Estimates only: a machine-learned model predicted what each named method would give, and no value below is a calculation or measurement. Some random noise has been added.

Note that the ML-HSE pairing energy for neutral pair from neutral constituents (positive means attraction) for a Ta–N defect pair (Ta_{i}–N_{i}) in diamond cubic elemental silicon (Fd-3m, cubic) is 2.1 eV.
With the ML-r2SCAN+rVV10 functional, the relaxed work of adhesion for an overlayer of Ag(111) on PtCoO2(01-12) (delafossite type) with manganese at a dose of 1.2e15 cm^-2 at the buried interface (remark: this method has passed no lab check, and failed one on pairs that react) works out to 2.7 J m-2.
The ML-r2SCAN+rVV10 result for the work of separation (relaxed, with the impurity staying on whichever surface gives the lower energy) of an interface holding a sheet density of 9.3e14 chlorine atoms per cm² between TiN(001) and HfC(001) (rock salt type) (remark: this method has passed no lab check, and failed one on pairs that react) is 1.1 J m-2.
We consider IrSi (MnP type) on SiGe(100) with one hafnium atom in an interstitial position at the interface (remark: an idealized interface), for which the ML-r²SCAN dopant segregation energy (best interface site relative to the semiconductor interior, negative if the interface is preferred) is -2.69 eV.
With the ML-r²SCAN functional, the relaxed interfacial work of separation for an interface holding fluorine impurities at 2.6e14 cm⁻² between Pt(001) and BiOCl(001) (matlockite type) (remark: not checked against measurements) works out to about 0.3 J m-2.
Within ML-r²SCAN, the interface segregation energy for an interstitial gold atom at the boundary between Si(110) and a film of ScAg (relaxed from COD 1509537) (remark: an idealized interface) comes to -2.9 eV.
For the E_b for neutral pair from neutral constituents (> 0 is attractive) for a defect pair of a lithium substitutional on silicon and a cobalt substitutional on germanium in zinc-blende Si0.5Ge0.5 (chemically ordered alloy), the ML-HSE value is 1.0 eV.
What does ML-HSE give for the E_bind for neutral defects (positive if bound) of Al_N-Cu_i in sinoite (Si2N2O)? about 3.8 eV.
For the binding energy (positive if they attract) (between neutral defects) of the (N_S + Zr_i) complex in molybdenite (molybdenum disulphide) (P63/mmc), ML-HSE yields about 2.8 eV.
Note that the ML-r²SCAN relaxed adhesion energy (work per area to split the interface, minimized over which surface keeps the impurity) for the TiN(001)/TaN(110) (rock salt structure) interface with 1.8 atoms/nm² of oxygen (remark: not checked against measurements) is 1.41 J m-2.
Result for substitutional nitrogen at the boundary between Si(110) and a film of YCu5 (remark: an idealized interface), ML-r²SCAN level, segregation energy per atom (most stable interface position minus a position inside the semiconductor): -3.1 eV.
The incremental interstitial binding energy obtained with ML-HSE for a vacancy whose nearest neighbours include two Al in elemental silicon-I after capturing niobium at an interstitial site (remark: all defects neutral) is 2.2 eV.
The bulk-to-interface segregation energy that ML-r²SCAN assigns to sodium at an interstitial site at the interface of TiCu2Al (relaxed from COD 1541231) on Si(110) (remark: an idealized interface) is about -2.4 eV.
The ML-HSE number for the complex binding energy for neutral defects (positive if bound) of copper substituting for molybdenum adjacent to an interstitial boron atom (Cu_Mo–B_i) in 2H-MoS2 is 3.62 eV.
Using ML-HSE, we find that the E_bind (positive means attraction) for neutral defects for Sr on Mo's site next to interstitial Cr in 2H-MoS2 (P63/mmc) is 2.1 eV.
